Ta2C/InGaP2(001)
functional: ML-r2SCAN
interface energy: 0.80 J m-2

CoZrW glass (atomic ratio Co:Zr:W = 60:24:16)
functional: ML-r2SCAN
remark: a learned potential made the glass
ρ: 10.14 g/cm^3

monolayer WSe2 on Ti2CCl2
functional: ML-r2SCAN+rVV10 with HSE06 band edges
remark: this method failed a lab check
Schottky barrier height for electrons: 1.25 eV

GdLa3Sr4TeP4Se3 (space group P-1, triclinic)
functional: ML-r2SCAN+rVV10
average electron effective mass: 0.37 m₀

Gd3InS6 (space group Pnnm)
functional: ML-r2SCAN
average electron effective mass: 0.62 m₀

Hf/Ga2AsSb(001)
functional: ML-r2SCAN
interface energy: -0.60 J m-2

Si23Ti7.2P2.6O67.1 glass
functional: ML-r2SCAN with HSE06's shift
remark: a learned potential made the glass; this method failed a lab check
estimated Tauc gap: 4.86 eV

TmMg(100) on V3Sb(110)
functional: ML-r2SCAN+rVV10
remark: this method failed a lab check
work per unit area to separate the interface into two free surfaces: 3.52 J m-2

AgTaO3/Sr0.5Pb0.5SnO3 on PbHfO3(001)
functional: an ML model of a dielectric-dependent hybrid + spin-orbit coupling
remark: this method failed a lab check
ΔE_v (first layer relative to the second layer): 0.16 eV

Li3PrB2O6 (space group P21/c, monoclinic)
functional: ML-r2SCAN
shear elastic modulus: 43.8 GPa

InP/In0.9375Al0.0625As on In0.375Al0.625As(001)
functional: ML-HSE06 + spin-orbit coupling
remark: this method failed a lab check
ΔE_c (second layer relative to the first layer): -0.38 eV

Y2ZrO5 (space group C2/c)
functional: ML-r2SCAN
shear elastic modulus: 69 GPa

Sr5Te6 (strontium telluride) (space group P-31c, trigonal), carriers: holes
functional: ML-HSE06 with spin-orbit coupling where it matters, averaged at 300 K, over all directions
HSE06 mean hole effective mass m_h*: 0.88 m₀

interface of AlSb0.25As0.75 with In0.5625Al0.3125Ga0.125As0.75Sb0.25, coherently strained to (001)-oriented GaSb
functional: ML-HSE06 + spin-orbit coupling
remark: this method failed a lab check
ΔE_v (first layer relative to the second layer): -0.14 eV

Zn2HgAgAs2Br2 (space group Pmma, orthorhombic), neutral bromine monovacancy (V_Br), Br-rich
functional: ML-r2SCAN
ΔE_f: 2.27 eV

GeAsTeS glass (atomic ratio Ge:As:Te:S = 29:14:13:44)
functional: ML-r2SCAN+rVV10
remark: a learned potential made the glass
ρ: 3.71 g/cm^3